Rough figures, taken from calculations and perturbed at random.

Result for Br_i at the Si0.5Ge0.5/Si(111) heterointerface (areal density 1.95 × 10¹⁴ cm⁻²) (remark: another sort of site lies lower; the alloy is an ordered stand-in), approximate hybrid DFT (HSE06) level, solute partitioning energy from silicon into Si0.5Ge0.5: -0.2 eV.
For the E(dopant in Al0.25Ga0.75As) − E(dopant in GaAs) for Cu as an interstitial at the interface of Al0.25Ga0.75As on GaAs(001) (1.56×10¹⁴ per cm²), the approximate hybrid DFT (HSE06) value is about -0.06 eV.
The E(dopant in AlN) − E(dopant in GaN) that approximate DFT (r2SCAN) assigns to H as an interstitial at the interface of AlN on GaN(0001) (2.85×10¹⁴ per cm²) is 0.09 eV.
Within approximate DFT (r2SCAN), the solute partitioning energy from germanium into Si0.5Ge0.5 for Be in place of Ge or Si at the interface of Si0.5Ge0.5 on Ge(001) (1.55×10¹⁴ per cm²) (remark: the alloy is an ordered stand-in) comes to about 0.6 eV.
For Sn substituting for Al, Ga or In at the In0.5Al0.5As/In0.5Ga0.5As(001) interface (areal density 1.44 × 10¹⁴ cm⁻²), the E(dopant in In0.5Al0.5As) − E(dopant in In0.5Ga0.5As) at the approximate hybrid DFT (HSE06) level of theory is 0.05 eV.
Approximate DFT (r2SCAN) E(dopant in Al0.5Ga0.5As) − E(dopant in GaAs) for a substitutional Sc impurity (Al or Ga site) at the Al0.5Ga0.5As/GaAs(001) interface (areal density 1.56 × 10¹⁴ cm⁻²): -0.13 eV.
The approximate hybrid DFT (HSE06) data give the solute partitioning energy from silicon into Si0.5Ge0.5 for substitutional P on Ge or Si sites at the Si0.5Ge0.5/Si(111) interface (areal density 1.95 × 10¹⁴ cm⁻²) (remark: the alloy is an ordered stand-in) as 0.09 eV.
